Formula, Symmetry, System, Functional, Remark, Result
La2PuN4, Pbam, -, ML-DFT-r2SCAN, -, E_form -1.44 eV/atom
interface between WPt and a-Al2O3, -, -, ML-DFT-r2SCAN, a learned potential made the glass; this method failed a lab check, effective work function (EWF) 4.75 eV
NaSr2(SO4)2(OH), P31, "neutral Na monovacancy, Na-rich regime", ML-DFT-r2SCAN, -, formation energy 5.30 eV
KPb(CO3)2, C2/c, -, ML-DFT-r2SCAN, -, shear modulus 16.4 GPa
GaAs0.6875Sb0.3125/In0.5Al0.5As0.5P0.5 on InP(001), -, -, ML-HSE06+SOC, this method failed a lab check, electron barrier from GaAs0.6875Sb0.3125 into In0.5Al0.5As0.5P0.5 0.42 eV
interface between AlSb and a-HfO2, -, -, ML-DFT-r2SCAN, a learned potential made the glass; this method failed a lab check, effective work function (EWF) 3.53 eV
Ho9U2Ni2Te3Se9, Pm, (102) surface, ML-DFT-r2SCAN, -, workfunction 3.32 eV
"non-crystalline Zr-Fe (41 at.% Fe, balance Zr)", -, -, ML-DFT-r2SCAN, a learned potential made the glass; the modulus is about 15% above a fully relaxed glass's, modulus of elasticity 74 GPa
TiAl(101) bonded to HfSiO4(100), -, -, ML-r2SCAN+rVV10 with HSE06 band edges, -, Schottky barrier Φ_n 2.28 eV
YIn3S6, R3, -, ML-DD-r2SCANH with spin-orbit coupling, -, predicted band-gap energy 2.35 eV
O3Mo(20-21) slab, P6/m, -, ML-RPBE, -, adsorption energy of atomic sulfur at the GGA-RPBE level 1.06 eV
SrCo2Sb2, I4/mmm, "neutral Co monovacancy, Co-rich regime", ML-DFT-r2SCAN, -, formation energy -0.15 eV
AlAs(110) covered by Pt3Si(10-1), -, -, ML-r2SCAN+rVV10 with HSE06 band edges, this method failed a lab check, Schottky barrier Φ_n 0.92 eV
CaCu2O2, I41/amd, H interstitial defect, ML-r2SCAN with HSE06 band edges, further charges may be stable, (0/-1) defect level above the top of the valence band 2.02 eV
K2NaFeCl6, Fm-3m, -, "ML-r2SCAN, quasi-harmonic to first order", -, r²SCAN orientation-averaged coefficient of linear thermal expansion at 300 K 33.7 ppm/°C
RuTe3O8, Immm, "migration of the O vacancy, path: the easiest", ML-r2SCAN on a learned potential's paths, -, barrier height for migration 0.86 eV